compound  symmetry  system  theory  remark  result
YNiIn  Pnma  -  ML-r2SCAN  -  estimated VBM–CBM gap 0.00 eV
K2MgHfS4  P2/m, No. 10  neutral magnesium-site vacancy (V_Mg), Mg-rich  ML-r2SCAN  -  E_form 5.68 eV
amorphous Sr19Si15.6Mg7.6O57.8  -  -  an ML model of a learned potential  -  dens. 3.61 g/cm3
CdS(0001) contacted by Nb3Ga2  -  -  ML-r²SCAN with HSE06 band edges  this method failed a lab check  n-type SBH -0.16 eV
Nb14Al4Cr4W  I4/mmm, No. 139  -  ML-r2SCAN  -  shear modulus 65 GPa
amorphous Y29.5In3.1Si3.5Hf2.7O61.2  -  -  ML-r²SCAN+rVV10  a learned potential made the glass  formation energy per atom (E_form) -3.61 eV/atom
amorphous SbTeSe (atomic ratio Sb:Te:Se = 17:37:46)  -  -  ML-r²SCAN+D3  a learned potential made the glass  formation energy per atom (ΔE_f) 0.00 eV/atom
Rb2Pb2S3(20-1) slab  C2/c, No. 15  -  ML-r²SCAN+rVV10  -  specific surface energy 0.28 J/m²